# Output of a DFT surrogate for real and hypothetical materials

F-43m GaN(110)/Cc Cu2SnS3(010) interface by ML-r²SCAN+rVV10 (remark: this method failed a lab check) → work of separation 1.48 J/m²
P21/m In6S7(001)/P63mc Ru7B3(10-10) interface by ML-r²SCAN+rVV10 (remark: this method failed a lab check) → work of separation 2.32 J/m²
Cmc21 BaZnF4(010)/Cmce P(010) interface by ML-r²SCAN+rVV10 (remark: this method failed a lab check) → work of separation 0.31 J/m²
Fm-3m Ag(100)/F-43m AlAs(100) interface by ML-r²SCAN+rVV10 (remark: this method failed a lab check) → work of separation 1.43 J/m²
P63/mmc InGaO3(11-20)/P63/mmc Nb4AlC3(0001) interface by ML-r²SCAN+rVV10 (remark: this method failed a lab check) → work of separation 3.17 J/m²
Pnma Ca3AsN(110)/Pnnm FeAs2(001) interface by ML-r²SCAN+rVV10 (remark: this method failed a lab check) → work of separation 1.58 J/m²
R3m NiS(10-11) on P63/mmc WSe2(0001) by ML-r²SCAN+rVV10 (remark: this method failed a lab check) → work of separation 0.35 J/m²
P-3m1 CaCd2Sb2(10-11)/Pnnm OsSb2(010) interface by ML-r²SCAN+rVV10 (remark: this method failed a lab check) → work of separation 0.79 J/m²
R-3m PtCoO2(0001)/Fd-3m PrMg2(111) interface, lattice match 3 by ML-r²SCAN+rVV10 (remark: this method failed a lab check) → work of separation 5.68 J/m²
Pnma Na2S5(110)/I-42d CuInS2(110) interface by ML-r²SCAN+rVV10 (remark: this method failed a lab check) → work of separation 0.43 J/m²
R-3m MoB2(10-14)/Pbam PbZrO3(011) interface by ML-r²SCAN+rVV10 (remark: this method failed a lab check) → work of separation 1.56 J/m²
Cmc21 HfGeTe4(010)/Fd-3m C(100) interface, lattice match 2 by ML-r²SCAN+rVV10 (remark: this method failed a lab check) → work of separation 0.98 J/m²